Estimated by a model fitted to DFT

We ran ML-r²SCAN+rVV10 on the Nb₃Ge(110) [Pm3̄n]/ZnAl₂S₄(110) [Fd3̄m] interface (remark: this method failed a lab check: work of separation) and found that its interfacial work of separation is 2.33 J/m².
We ran ML-r²SCAN+rVV10 on the LaMg₃(110) [Fm3̄m]/Fe₄N(110) [Pm3̄m] interface and found that its interfacial work of separation is 2.78 J/m².
When the Ti₈C₅(011̄2) [R3̄m]/RuSe₂(100) [Pa3̄] interface is calculated with ML-r²SCAN+rVV10 (remark: this method failed a lab check: work of separation), the interfacial work of separation is 2.35 J/m².
When the CuTe(001) [Pmmn]/TaO₂(100) [P4₂/mnm] interface is calculated with ML-r²SCAN+rVV10, the interfacial work of separation is 0.31 J/m².
When Nb(110) on Nb2O5(110) (B-type pentoxide structure) is calculated with ML-r²SCAN+rVV10 (remark: this method failed a lab check: a work of adhesion's change between two substrates), the interfacial work of separation is 2.57 J/m².
When the YMg(100) [Pm3̄m]/LaCu₂(101̄1) [P6/mmm] interface is calculated with ML-r²SCAN+rVV10, the interfacial work of separation is 1.99 J/m².
When the LaSb(100) [Fm3̄m]/LiCl(100) [Fm3̄m] interface is calculated with ML-r²SCAN+rVV10 (remark: this method failed a lab check: work of separation), the interfacial work of separation is 0.29 J/m².
We ran ML-r²SCAN+rVV10 on the ZnS(100) [F4̄3m]/BaSe₃(001) [P4̄2₁m] interface and found that its interfacial work of separation is 1.16 J/m².
We ran ML-r²SCAN+rVV10 on the HfB₂(101̄1) [P6/mmm]/CdSe(110) [F4̄3m] interface (remark: this method failed a lab check: work of separation) and found that its interfacial work of separation is 1.41 J/m².
We ran ML-r²SCAN+rVV10 on I4/mcm Ba3SiO5(112) on F-43m InAs(110) and found that its interfacial work of separation is 0.49 J/m².
When the LuIr₂(100) [Fd3̄m]/LaRu₂(100) [Fd3̄m] interface is calculated with ML-r²SCAN+rVV10, the interfacial work of separation is 4.52 J/m².
We ran ML-r²SCAN+rVV10 on Ca(111) bonded to BaF₂(110) (remark: this method failed a lab check: a work of adhesion's change between two substrates) and found that its interfacial work of separation is 0.62 J/m².